Surrogate-model predictions

3C-SiC, nearest-neighbor pair of Zn on the C site and B substituting for C; ML-estimated HSE06 (remark: shallow levels aren't counted); position of the +1/0 level above the VBM 0.82 eV
monoclinic ZrO2, Ca on the Zr sublattice and a single O interstitial side by side; ML-HSE06; binding energy (positive if they attract) (Ca_Zr(-2) + O_i(0) → Ca_Zr–O_i(-2)) 0.5 eV
monoclinic HfO2, As substituting O and migrating via a O vacancy, q = +1; ML-estimated r2SCAN; migration barrier 2.84 eV
α-Al2O3 (R-3c), C on Al's site next to Li on Al's site; estimated HSE06 (remark: shallow levels aren't counted); location of ε(+3/+2) above the valence band edge 0.19 eV
wurtzite GaN, nearest-neighbor pair of an extra, interstitial carbon atom and hafnium substituting for gallium; surrogate HSE06; binding energy for all-neutral constituents 1.46 eV